Surrogate-model predictions

compound, symmetry, system, method, remark, transition level above valence band (+3/+2) [eV]
monoclinic HfO2, P2_1/c, Hf–N defect pair (Hf_i–N_O), ML-predicted HSE06, shallow levels aren't counted, 3.83